Surrogate-model predictions

Calculations on the tin–yttrium complex (Sn_{In}–Y_{In}) in zincblende InP with ML-estimated HSE06 yield a complex binding energy (E_F at the VBM, isolated defects minus complex) of 0 eV.

With estimated HSE06, we obtain for the tellurium–cobalt complex (Te_{Ge}–Co_{i}) in α-Ge a complex binding energy (neutral defects, isolated defects minus complex) of -0.12 eV.

Calculations on the rhenium–vacancy complex (Re_{Al}–V_{Al}) in α-Al2O3 [R-3c, rhombohedral] with surrogate HSE06 yield a complex binding energy ((Re_{Al}-V_{Al})⁺² from Re_{Al}⁺² + V_{Al}⁰, isolated defects minus complex) of 2.61 eV.

Calculations on the palladium–platinum complex (Pd_{Si}–Pt_{Si}) in diamond cubic Si with surrogate HSE06 yield a complex binding energy (neutral defects, isolated defects minus complex) of 1.22 eV.

Calculations on the carbon–zirconium complex (C_{N}–Zr_{Si}) in beta-Si3N4 [P63/m, hexagonal] with ML-estimated HSE06 yield a complex binding energy ((C_{N}-Zr_{Si})⁻² from C_{N}⁻¹ + Zr_{Si}⁻¹, isolated defects minus complex) of -1.01 eV.

Calculations on the carbon–chromium complex (C_{Ge}–Cr_{i}) in zincblende Si0.5Ge0.5 (ordered alloy) with ML-estimated HSE06 yield a complex binding energy ((C_{Ge}-Cr_{i})⁺¹ from C_{Ge}⁰ + Cr_{i}⁺¹, isolated defects minus complex) of 0.2 eV.

Calculations on Be on C's site next to interstitial Mn in C [Fd-3m] with ML-HSE06 yield a complex binding energy ((Be_{C}-Mn_{i})⁺² from Be_{C}⁰ + Mn_{i}⁺², isolated defects minus complex) of 4.56 eV.

With ML-estimated HSE06, we obtain for the nitrogen–sulfur complex (N_{C}–S_{Si}) in 3C-SiC [F-43m, cubic] a complex binding energy ((N_{C}-S_{Si})⁰ from N_{C}⁺¹ + S_{Si}⁰ + e⁻, isolated defects minus complex) of 1.24 eV.

Calculations on Mo on Zr's site next to Ti on Zr's site in monoclinic ZrO2 [P21/c] with ML-HSE06 yield a complex binding energy (neutral defects, isolated defects minus complex) of 0.08 eV.

With ML-HSE06, we obtain for the niobium–vacancy complex (Nb_{B}–V_{B}) in h-BN [P63/mmc, hexagonal] a complex binding energy ((Nb_{B}-V_{B})⁰ from Nb_{B}⁺¹ + V_{B}⁻¹, isolated defects minus complex) of 3.99 eV.

Calculations on the iron–nickel complex (Fe_{Hf}–Ni_{i}) in monoclinic HfO2 with ML-estimated HSE06 yield a complex binding energy ((Fe_{Hf}-Ni_{i})⁻² from Fe_{Hf}⁻² + Ni_{i}⁰, isolated defects minus complex) of 0.9 eV.

With ML-estimated HSE06, we obtain for Zr on Si's site next to interstitial N in alpha-quartz SiO2 [P3221] a complex binding energy (neutral defects, isolated defects minus complex) of 0.42 eV.